{"formula": "amorphous Ge17Se28Te55", "xc": "ML-r²SCAN+D3", "remark": "a learned potential made the glass", "predicted band gap excluding tail states [eV]": 1.12}
{"formula": "Mg3 Pt2 Si4", "sg": "C2/m", "xc": "ML-r²SCAN", "formation energy per atom [eV/atom]": -0.49}
{"formula": "La2 S6 Sc1 Y1", "sg": "Pnma", "xc": "ML-r²SCAN+rVV10", "modulus of rigidity (G) [GPa]": 37.5}
{"formula": "amorphous Mo71Si26Na3 oxide", "xc": "ML-r²SCAN", "remark": "a learned potential made the glass", "dielectric constant κ (static)": 9.4}